Values estimated by a neural network (not calculations):

Calculations on calcium monoselenide (space group P42/mbc, tetragonal) with ML-r²SCAN shifted to the HSE06 gap yield a n∞ of 2.25.